Estimates for ideal, clean interfaces

{"formula": "Lu (10-11) on top of SiC₂N₄ (100)", "xc": "surrogate r²SCAN+rVV10", "remark": "this method failed a lab check: work of separation", "work of separation [J/m²]": 2.66}
{"formula": "Ti₂AlN (0001) on top of HgPo (110)", "xc": "surrogate r²SCAN+rVV10", "work of separation [J/m²]": 3.12}
{"formula": "AlN (0001)A on top of CoO (100)", "xc": "surrogate r²SCAN+rVV10", "work of separation [J/m²]": 1.98}
{"formula": "LuRh₂ (100) on top of Cu (111)", "xc": "surrogate r²SCAN+rVV10", "work of separation [J/m²]": 3.31}
{"formula": "NiSi₂ (110) on top of TiO₂ (101) (I4₁/amd)", "xc": "surrogate r²SCAN+rVV10", "remark": "this method failed a lab check: work of separation", "work of separation [J/m²]": 0.73}
{"formula": "ZrPtGe (001) on top of PtTe₂ (0001)", "xc": "surrogate r²SCAN+rVV10", "work of separation [J/m²]": 1.41}
{"formula": "Li (100) on top of Re (10-10)", "xc": "surrogate r²SCAN+rVV10", "work of separation [J/m²]": 2.71}
{"formula": "Pbam Ru5Si3(110) on P-4m2 Si3Ge(112) [diamond structure (110)]", "xc": "surrogate r²SCAN+rVV10", "remark": "this method failed a lab check: work of separation", "work of separation [J/m²]": 3.8}
{"formula": "PtSi (100) on top of Cu (111)", "xc": "surrogate r²SCAN+rVV10", "work of separation [J/m²]": 3.07}
{"formula": "W₅Si₃ (110) on top of Ho (0001)", "xc": "surrogate r²SCAN+rVV10", "work of separation [J/m²]": 3.75}
{"formula": "NbSi₂ (10-10) on top of ErMg (111)", "xc": "surrogate r²SCAN+rVV10", "work of separation [J/m²]": 3.15}
{"formula": "Nb (110) on top of TbMg (111)", "xc": "surrogate r²SCAN+rVV10", "work of separation [J/m²]": 2.57}
{"formula": "TiB (210) on top of hexagonal Co (10-10)", "xc": "surrogate r²SCAN+rVV10", "work of separation [J/m²]": 4.75}
{"formula": "NbSb₂ (001) on top of trigonal La₂O₃ (0001)", "xc": "surrogate r²SCAN+rVV10", "remark": "this method failed a lab check: work of separation", "work of separation [J/m²]": 1.67}
{"formula": "film of Ir (111) on Ni₂Si (101)", "xc": "surrogate r²SCAN+rVV10", "remark": "this method has passed no lab check, and failed one on pairs that react", "work of separation [J/m²]": 4.64}
{"formula": "Au (110) on top of TaO₂ (100)", "xc": "surrogate r²SCAN+rVV10", "work of separation [J/m²]": 0.93}
{"formula": "PtCoO₂ (0001) on top of V₃Si (100)", "xc": "surrogate r²SCAN+rVV10", "work of separation [J/m²]": 6.54}
{"formula": "Hf₅Ge₃ (10-10) on top of cubic ZnS (110)", "xc": "surrogate r²SCAN+rVV10", "remark": "this method failed a lab check: work of separation", "work of separation [J/m²]": 2.39}
{"formula": "P42/mnm TiO2(110) on Fm-3m Li2Se(110)", "xc": "surrogate r²SCAN+rVV10", "work of separation [J/m²]": 0.59}
{"formula": "Bi (01-12) on top of TeO₂ (101)", "xc": "surrogate r²SCAN+rVV10", "remark": "this method failed a lab check: work of separation", "work of separation [J/m²]": 0.36}
{"formula": "ScGe (010) on top of NiCl₂ (0001)", "xc": "surrogate r²SCAN+rVV10", "remark": "this method failed a lab check: work of separation", "work of separation [J/m²]": 0.4}
{"formula": "Mg₃Nb₆O₁₁ (11-20) on top of InP (110)", "xc": "surrogate r²SCAN+rVV10", "work of separation [J/m²]": 1.49}
{"formula": "I4/mcm Zr2Ni(101) on C2/m Sr2Ru3O10(100)", "xc": "surrogate r²SCAN+rVV10", "work of separation [J/m²]": 4.49}
{"formula": "CsN₃ (110) on top of RbLuSe₂ (10-14)", "xc": "surrogate r²SCAN+rVV10", "work of separation [J/m²]": 0.19}
{"formula": "SrSn₂As₂ (0001) on top of Ir (100)", "xc": "surrogate r²SCAN+rVV10", "work of separation [J/m²]": 2.46}
{"formula": "F-43m ZnS(110) on Fm-3m Mg2Sn(111)", "xc": "surrogate r²SCAN+rVV10", "work of separation [J/m²]": 0.51}
{"formula": "P3121 BeF2(10-11) on Pmn21 AgCd2GaS4(100)", "xc": "surrogate r²SCAN+rVV10", "work of separation [J/m²]": 0.59}
{"formula": "Y₂C (10-14) on top of SrAg₅ (10-10)", "xc": "surrogate r²SCAN+rVV10", "work of separation [J/m²]": 1.91}
{"formula": "TiSi (210) on top of W₅Si₃ (100)", "xc": "surrogate r²SCAN+rVV10", "work of separation [J/m²]": 2.6}
{"formula": "NbAs (103) on top of SrWO₄ (112)", "xc": "surrogate r²SCAN+rVV10", "remark": "this method failed a lab check: work of separation", "work of separation [J/m²]": 0.98}
{"formula": "Sr₂B₂O₅ (100) on top of Cs₂PtC₂ (10-10)", "xc": "surrogate r²SCAN+rVV10", "work of separation [J/m²]": 0.54}
{"formula": "Nb₃Te (111) on top of Mo (110)", "xc": "surrogate r²SCAN+rVV10", "work of separation [J/m²]": 4.05}